Surrogate-model predictions for real and hypothetical materials (not simulated directly)

compound; space group; system; method; remark; result
a-SiO₂/(Li,La)O_x/a-HfO₂ (Li:La = 75:25 in the interlayer); -; -; ML-r²SCAN; "a learned potential made the glass; this method failed a lab check; the HfO2 is largely crystalline"; threshold voltage shift -0.836 V
lithium fluoride (100)/strontium disulfide (001) interface; -; -; ML-r²SCAN+rVV10; this method failed a lab check; separation work 0.20 J/m²
amorphous Si11Ga5Te72Ge12; -; -; an ML model of a learned potential; -; density ρ 5.00 g/cc
triclinic AgCsInS₄; P1, #1; -; ML-r²SCAN; -; shear modulus 7.0 GPa
(111) cubic GaPr₃Zn surface; Pm-3m, #221; -; ML-r²SCAN+rVV10; -; workfunction 3.21 eV
amorphous Hf91Ta5La4 oxide; -; -; ML-r²SCAN+rVV10; a learned potential made the glass; density ρ 9.32 g/cc
orthorhombic Mg₂S₂TeZn; Cmc2₁, #36; Sᵢ migration, path: the easiest; ML-HSE06 on a learned potential's paths; -; diffusion energy barrier 0.59 eV
triclinic Mn₃N₆O₂₄SnV₂; P1, #1; -; ML-HSE; -; estimated energy gap 2.13 eV